Rough figures, taken from calculations and perturbed at random

Formula & Symmetry & System & Method & Remark & Result \\
\hline
2H-AlN & - & Ca_Al-Y_Al complex & approximate HSE06 & - & fixed-charge binding energy for Ca_Al(0) + Y_Al(0) → Ca_Al–Y_Al(0) -0.19 eV \\
Hf0.5Zr0.5O2 in hafnia's polar orthorhombic form, with Hf and Zr in alternate (001) planes & - & interstitial H atom as a nearest neighbour of the H_i defect & approximate HSE06 & - & binding energy (positive if they attract) (Fermi level at the host's own trapped hole's level) -0.44 eV \\
InGaZnO4 & P2/m & single Ga atom replacing Zn paired with the N-on-O substitution at nearest-neighbour distance, an ordered alloy & approximate HSE06 & - & +1/0 level relative to the VBM 1.36 eV \\
cubic InP & F-43m & Si substituting for In next to one S atom in place of a host P atom & approximate HSE06 & - & binding energy (positive if they attract) (Fermi level at the conduction band's bottom) 0.03 eV \\
silicon & - & interstitial Na beside B replacing a Si atom & approximate HSE06 & - & binding energy (positive if they attract) (Fermi level at mid-gap) 0.45 eV \\
wurtzite GaN & - & nearest-neighbour configuration of Mn substituting for Ga and one Zn atom in place of a host Ga atom & approximate HSE06 & - & defect-pair binding energy for Mn_Ga(+1) + Zn_Ga(-1) → Mn_Ga–Zn_Ga(0) 0.47 eV \\
α-quartz silica & - & vanadium diffusing interstitially, doubly positive, unpaired electrons: 3 & approximate DFT-r2SCAN & - & migration energy (E_m) parallel to [0 0 1] 0.33 eV \\
zinc-blende AlAs & - & Zn(Al) diffusing via V(Al) with charge -4 & approximate HSE06 & The guest and the vacancy have formal charges of one sign, so they may repel, and be kept together only by the definition & migration barrier (in all three dimensions) 2.07 eV \\
monoclinic ZrO2 & P21/c & Ca substituting for Zr in the first coordination shell of Sc on the Zr sublattice & approximate HSE06 & the host may rearrange around Ca_Zr–Sc_Zr(0); the host may rearrange around Ca_Zr–Sc_Zr(-1) & transition level below conduction band (0/-1) 4.14 eV \\
4H-SiC & - & interstitial O and substitutional P on the Si site side by side & approximate HSE06 & - & binding energy in the neutral charge state 0.44 eV \\
alpha-Al2O3 & - & Ge_Al substitutional defect immediately neighbouring Mg at a site normally held by Al & approximate HSE06 & - & transition level below conduction band (0/-2) 1.97 eV \\
SiGe, ordered as zinc blende (the real alloy is random) & - & interstitial F atom and B substituting for Si on neighbouring sites & approximate HSE06 & B_Si–F_i(0) can rearrange into a lower defect; B_Si–F_i can rearrange into a lower defect & transition level above valence band (0/-2) 1.12 eV \\
rhombohedral LaAlO3 & - & S substituting O and migrating via a O vacancy in charge state +2 & approximate r2SCAN & - & migration barrier (in all three dimensions) 1.24 eV \\
bcc Mo & - & Re_Mo-V_Mo pair & approximate r2SCAN & - & migration barrier (in all three dimensions) 1.99 eV \\
monoclinic Ga2O3 & - & F on O's site next to Zn on Ga's site & approximate HSE06 & - & binding energy of the neutral pair 4.24 eV \\
h-BN & - & nearest-neighbor pair of a N vacancy and Al substituting for B & approximate HSE06 & Al_B–v_N(-1) has rearranged away from the named sites & pair binding energy at total charge -1 3.36 eV \\
2H-WSe2 & - & Cl replacing a Se atom paired with Re in place of one W atom & approximate HSE06 & at or just beyond a band edge in HSE06 & location of ε(0/-1) above the valence band edge 1.78 eV \\
zircon (ZrSiO4) & - & N_O-V_O pair & approximate HSE06 & N_O–v_O(+4) may not be converged & +4/+3 thermodynamic level (from VBM) 0.7 eV \\
In0.5Ga0.5As, with In and Ga in alternate (001) planes (the real alloy is mostly random) & - & single H interstitial and interstitial H on neighbouring sites & approximate HSE06 & - & equilibrium binding energy at the valence band's top 0.26 eV \\
β-Si3N4 & P63/m & H_i-O_i pair & approximate HSE06 & the host may rearrange around O_i(-2) & fixed-charge binding energy for H_i(-1) + O_i(-2) → H_i–O_i(-3) -0.98 eV \\
MoS2 & - & Hf_i in the 0 charge state, bulk 2H & approximate r2SCAN & In r2SCAN a form with the displaced host atom further from the guest, or the host further rearranged, lies up to 0.3 eV below the lowest compact form; If the spin changes on the way, to 2 unpaired electrons, the barrier in r2SCAN could be as low as 1.14 eV & migration enthalpy (within the (0 0 1) plane) 1.36 eV \\
wurtzite ZnO & P63mc & Li_Zn substitution paired with Li at a Zn site & approximate HSE06 & a level of Li_Zn(0) may be missing; Li_Zn probably holds its hole too weakly here & binding energy for Li_Zn(-1) + Li_Zn(0) → Li_Zn–Li_Zn(-1) 0.53 eV \\
zinc-blende GaAs & - & In atom occupying a Ga site paired with a Zn_Ga substitution & approximate HSE06 & - & binding energy (positive if they attract) (between neutral defects) 0.09 eV \\
litharge-type SnO & - & vacancy-assisted S on O sites (with V_O) in charge state 0 & approximate HSE06 & The lowest form's or the saddle's largest moves, in the smaller cell and then in HSE06, add up to over 0.8 Å, so HSE06's value is less sure & migration barrier (within the (0 0 1) plane) 1.74 eV \\
Pt & Fm-3m & F(i), fcc & approximate r2SCAN & - & migration energy (in all three dimensions) 0.65 eV \\
TiSi2 & Fddd & cobalt migration by the vacancy mechanism, C54, on Ti's site, paired with a vacancy of Ti & approximate r2SCAN & The search reached its limit of time before it had tried every likely hop, so a lower path is likelier than usual & kinetic barrier to long-range diffusion (along [1 -1 0]) 3.94 eV \\
MgO & Fm-3m & complex of a N_O substitution and substitutional N on the O sublattice & approximate HSE06 & - & energy released by the reaction N_O(+1) + N_O(+2) → N_O–N_O(+3) 3.8 eV \\
zinc-blende ZnSe & - & Cl_Se + V_Se complex in charge state +1 & approximate r2SCAN & - & migration barrier (in all three dimensions) 2.24 eV \\
bixbyite Y2O3 & - & single Si atom replacing Y with substitutional Zr on the Y site as its nearest neighbour & approximate HSE06 & - & transition level for +3/+2 relative to the VBM 0.28 eV \\
bromellite (BeO) & - & Be vacancy next to a vacant O site & approximate HSE06 & v_Be–v_O(-4) is lower with its parts further apart; v_Be–v_O(-4) may not be converged & -2/-4 charge-state transition energy above the VBM 9.54 eV \\
BAs & F-43m & Si_i carrying total charge +2, zinc-blende & approximate HSE06 & In r2SCAN a form with the displaced host atom further from the guest, or the host further rearranged, lies up to 0.8 eV below the lowest compact form & energy barrier for diffusion (excluding formation) (in all three dimensions) 1.36 eV \\
bixbyite In2O3 & - & Zn on In's site next to Zn on In's site & approximate HSE06 & the host may rearrange around Zn_In–Zn_In(+1); the host may rearrange around Zn_In(+1) & binding energy associated with Zn_In(0) + Zn_In(+1) → Zn_In–Zn_In(+1) 1.33 eV \\